Cu3In2GaSe6 (space group C2), vanadium replacing indium | ML-hybrid DFT (HSE06) (remark: further charges may be stable) | acceptor ionization energy (0/-) 1.0 eV
SrB4N5H (100) surface (space group P21/c) | ML-r2SCAN+rVV10 | surface energy γ 0.6 J/m²
CaCdZn2O4 (space group Pm) | ML-DFT (r2SCAN) | incompressibility 114 GPa
Ge4O3Se5 (space group P2) | ML-r2SCAN+rVV10 | predicted energy band gap 1.9 eV
Li13I17 (space group C2) | ML-DFT (r2SCAN) | static dielectric constant κ 17
MnPd2Au9 (101) surface (space group P4/mmm) | ML-RPBE | ΔE_O (RPBE) 1.7 eV
K8Sr4SiSnP8 (space group C2/c) | ML-r2SCAN and r2SCAN+rVV10 | static dielectric constant κ 12
Eu2SbI (0001) surface (space group R-3m) | ML-r2SCAN+rVV10 | WF 3.6 eV
YFeCo2 (space group R-3m) | ML-DFT (r2SCAN) | ħω_p 2.9 eV
Sr7Sc2Ga2As2P6 (space group Pnma), scandium interstitial migration, ion charge: 3, path: the easiest | ML-r2SCAN+rVV10 on a learned potential's paths | activation energy for migration 1.1 eV
SnO monolayer/TaN(100) interface | ML-r2SCAN+rVV10 with HSE06 band edges (remark: this method failed a lab check) | electron Schottky barrier 1.5 eV
InAl3Te6 (space group P31) | ML-r2SCANh | clamped-ion dielectric permittivity ε(∞) 7.1
Sr3SnO (space group Pm-3m), oxygen interstitial migration, ion charge: -2, path: the easiest | ML-r2SCAN on a learned potential's paths | activation energy for migration 0.5 eV
Mg2Sn7 (10-11) surface (space group P-31m) | ML-DFT-PBEsol | WF 4.1 eV
CsLi3Ti2F12 (space group P312) | ML-hybrid DFT (HSE06) | clamped-ion dielectric permittivity ε(∞) 2.0
Nd4Os6O19 (space group I23), neutral vacant oxygen site (Va_O), oxygen chemical potential at its upper limit | ML-DFT (r2SCAN) | E_form 3.5 eV
Y6Ga2N (space group Fm-3m), neutral vacant nitrogen site (Va_N), nitrogen chemical potential at its upper limit | ML-DFT (r2SCAN) | E_form 3.9 eV
TbLu3Fe4Si8 (space group Fmm2) | ML-DFT (r2SCAN) | electron-phonon resistivity at 300 K 86 uOhm cm
cubic Ar(100)/monoclinic Ba2Bi2O5(100) junction | ML-r2SCAN+rVV10 with HSE06 band edges | ΔEv (film relative to the substrate) -5.5 eV
tetragonal Ba3In2O6(001)/cubic ZrO2(110) junction | ML-r2SCAN+rVV10 with HSE06 band edges | ΔEv (film relative to the substrate) 0.1 eV
Ta0.6Sn0.4O1.9/InGaSb2 gate stack | ML-r2SCAN with hybrid band edges (remark: a learned potential made the glass; this method failed a lab check) | conduction band offset (CBO, the insulator minus the semiconductor) 1.8 eV
amorphous As74Sn16Al10 oxide | ML-r2SCAN+rVV10 (remark: a learned potential made the glass) | mass density 4.3 g cm⁻³
Al2Ge7Au (space group P-4m2) | ML-r2SCAN+rVV10 | incompressibility 76 GPa
Sb(0001) on Sr-ended SrHfO3(101) (orthorhombic perovskite structure) | ML-r2SCAN+rVV10 with HSE06 band edges | electron Schottky barrier 3.8 eV
I4/mmm RbAgO(110) on Fd-3m Si(110) | ML-r2SCAN+rVV10 with HSE06 band edges | ΔEv (film relative to the substrate) -1.2 eV
InAs/MgS1−xSex (x = 0.6875) heterojunction, strained to InP (001) | ML-HSE06+SOC (remark: this method failed a lab check) | ΔEv (first layer relative to the second layer) 2.0 eV
Ru2MgO6 (space group P42/mnm), temperature: 300 K | ML-DFT (r2SCAN) | isotopically pure lattice thermal conductivity 22 W/(m·K)
MnZrSe3 (11-20) surface (space group R3c) | ML-DFT (r2SCAN) | DFT-r2SCAN adsorption energy of atomic fluorine -1.0 eV
yttrium orthotantalate (YTaO4) (space group C2/c), tungsten replacing tantalum (W_Ta) | ML-DD-RSH-CAM (remark: further charges may be stable) | donor level (+/0) above Ev 4.2 eV
amorphous Co-B-Al-Sc (22 at.% B, 11 at.% Al and 2 at.% Sc, balance Co) | ML-DFT (r2SCAN) (remark: a learned potential made the glass) | mass density 7.3 g cm⁻³
amorphous BAlSiON (21 at.% B, 11.9 at.% Al, 8.2 at.% Si, 44.7 at.% O and 14.1 at.% N) | ML-r2SCAN with HSE06's shift (remark: a learned potential made the glass; this method failed a lab check) | predicted optical gap E_opt from Tauc extrapolation 5.6 eV
spinel GeNi2O4 | ML-PBEsol+U (remark: without LO-TO splitting) | highest-frequency Γ mode without LO–TO splitting 744 cm^-1